Machine-learning estimates, not calculations

According to surrogate HSE06, the interstitial Mn atom, q = +4 in ZrO2 (monoclinic) has an activation energy for migration of 2.37 eV.

According to surrogate r2SCAN, zirconium migration by the interstitial mechanism in Cu2O in Pn-3m (cuprite, charge 0) has a kinetic barrier to long-range diffusion of 0.57 eV.